Surrogate-model predictions (not simulated directly)

We ran ML-r2SCAN on orthorhombic Al6Zn2AsPd2 (space group Immm) and found that its plasma frequency ωp is 5.2 eV.
We ran ML-PBEsol on FeRh4Si2 (space group R-3m) and found that its room-temperature resistivity is 9 μΩ-cm.